Predictions of a model fitted to DFT for possibly hypothetical materials

Pm$\bar{3}$n V$_3$Si (100)/Pmc2$_1$ ScAlN$_2$ (110) [wurtzite (10-10)] contact by ML-r2SCAN+rVV10 with HSE06 band edges (remark: this method failed a lab check) -> electron barrier 1.50 eV
SrO-terminated SrTiO$_3$ (001) (cubic perovskite type)–Pb (001) interface by ML-r2SCAN+rVV10 (remark: this method failed a lab check) -> work of separation 0.43 J/m²
Fr2RbLuF6 (Fm-3m) by ML-r2SCAN -> electron effective mass 0.43 electron masses
a-SiO$_2$ with a largely disordered Sc$_3$Pt overlayer by ML-r2SCAN (remark: a learned potential made the glass; this method failed a lab check) -> effective work function 3.28 eV
I$\bar{4}$3d Bi$_4$Ge$_3$O$_{12}$ (110) covered by R$\bar{3}$m NaHF$_2$ (01$\bar{1}$2) by ML-r2SCAN+rVV10 with HSE06 band edges -> valence offset (film less substrate) -2.92 eV
YAl3(BO3)4 (R32), (01-11) surface, from the bulk band edges by ML-r2SCAN -> ionization energy 7.60 eV
Ge$_5$S$_6$ (#216) by ML-r2SCAN+rVV10 -> estimated band gap 1.59 eV
S$_4$SiV (#113) by ML-r2SCAN+U -> bulk modulus 27.4 GPa
Eu$_3$P$_4$V$_2$Zn$_2$ (#164) by ML-r2SCAN -> shear modulus 46.7 GPa
glassy Al$_{0.64}$Si$_{0.36}$O$_{1.33}$N$_{0.23}$ by ML-r2SCAN (remark: a learned potential made the glass) -> static dielectric constant 7.44
amorphous Co79Nb12P9 by ML-r2SCAN (remark: a learned potential made the glass; the modulus is about 15% above a fully relaxed glass's) -> Young's modulus 162 GPa
glassy ZrO$_2$-Y$_2$O$_3$ (molar ratio 91.9:8.1) by ML-r2SCAN with HSE06's shift (remark: a learned potential made the glass; this method failed a lab check) -> estimated Tauc gap 5.11 eV
Ba$_2$Cl$_2$CrO$_6$Se$_2$ (#58), T = 300 K by ML-r2SCAN+U -> isotopically pure lattice thermal conductivity 1.04 W/(m K)
B$_2$Cs$_2$O$_7$U (#148) by ML-r2SCAN (remark: without LO-TO splitting) -> highest zone-center phonon 1331 cm⁻¹
LiCd2Zn2AlS6 (P21), P on S's site by an ML model of the study of a defect (r2SCAN+rVV10, against HSE06's band edges, with one trapped carrier's self-interaction removed) (remark: further charges may be stable) -> defect's formation energy in mid-gap, under the growth that favours it 1.06 eV
Au with Br in solid solution (650 K) by ML-r2SCAN -> free energy of segregation to grain boundaries -0.55 eV
Pnma P$_2$O$_5$ (100)/R$\bar{3}$c LaAlO$_3$ (11$\bar{2}$0) interface by ML-r2SCAN+rVV10 (remark: this method failed a lab check) -> work of separation 1.03 J/m²
Al$_4$AuCu$_3$Te$_8$ (#1), temperature: 300 by ML-r2SCAN+rVV10 -> mean lattice thermal conductivity with one isotope of each element at 300 K by the Boltzmann equation in r2SCAN 1.33 W/(m K)
F$_{14}$K$_4$Sb$_2$Sn (#2) by ML-r2SCAN -> electronic permittivity by r2SCAN 2.23
Ba2LaCr3O8 (I4mm) by ML-HSE06 -> estimated band gap 2.05 eV
Zr4MoCo5 (P4/mmm) by ML-r2SCAN -> plasma frequency 3.51 eV
Cs$_3$GeK$_4$Na$_3$P$_6$Si (#1) by ML-r2SCAN+rVV10 -> formation energy -0.55 eV per atom
BIr$_4$Y$_4$Zr$_3$ (#186) by ML-r2SCAN -> bulk modulus 121 GPa
Ag$_2$CuZn$_5$ (#139) by ML-r2SCAN -> shear modulus 31.3 GPa